## GaBO$_3$ (Cmcm, No. 63)
ML-r²SCAN+U shifted to the HSE06 gap results
long-wavelength index of refraction: 1.77

## olivine-type NaTbGeO$_4$
ML-r²SCAN shifted to the HSE06 gap results
long-wavelength index of refraction: 1.72